These calculated values have been blurred a little, so none is exact.

With the approximate r2SCAN with HSE06 band edges functional, the p-type Schottky barrier for PtRh on an a-ZrO2 substrate (remark: a learned potential made the glass; doubtful) works out to 3.11 eV.
For the segregation energy E_seg from the In0.5Al0.5As interior of S in place of As or P at the interface of In0.5Al0.5As on InP(001) (1.43×10¹⁴ per cm²), approximate hybrid DFT (HSE06) yields about -0.13 eV.
Our approximate PBE0 estimate of the Eb (Si_{Al}′ + O_{i}′′ -> (Si_{Al}-O_{i})′′′, > 0 is attractive) for a silicon atom occupying an aluminum lattice site neighboring a native oxygen interstitial (Si_{Al}–O_{i}) in sapphire (aluminium oxide) is about 0.72 eV.
Evaluating the Eb (neutral defects, > 0 is attractive) for a fluorine atom occupying an oxygen lattice site neighboring an yttrium atom occupying a hafnium lattice site (F_{O}–Y_{Hf}) in monoclinic hafnium dioxide (P21/c) with approximate hybrid DFT (HSE06) gives 5.6 eV.
The (0/−1) level relative to the valence band maximum obtained with approximate PBE0 for Ti on Hf's site in HfZrO4 (Pc, an ordered alloy) is about 3.81 eV.
For reference, the approximate r2SCAN with HSE06 band edges n-type Schottky barrier for Nb3Os on c-BN(110) (remark: this method failed its lab check) is 3.12 eV.
When interfacial Li_i in GaAs/Ge(110) (1.46×10¹⁴ per cm²) is treated with approximate hybrid DFT (HSE06), the energy change on moving from the main interface site to an interstitial site in the bulk of germanium is about 0.00 eV.
Approximate r2SCAN (Ansatz, unrelaxed, k points: 2) impurity segregation energy from the bulk for Al_Si at the a-Ti0.50Si0.50/Si contact (plane 3, site 1, 4 Si neighbours, sample 11): -0.79 eV.
The approximate HSE06 with spin–orbit coupling prediction for the impurity segregation energy from the bulk of In_Si at the a-Ti0.50Si0.50/Si contact (plane 4, site 4, 4 Si neighbours, sample 9) is about -1.32 eV.
Here the n-type Schottky barrier for monolayer ZrSe2 on IrTe2 (remark: this method failed a lab check: a barrier's change between two contacts, against spectra) is given by approximate r2SCAN+rVV10 with HSE06 band edges as 0.27 eV.
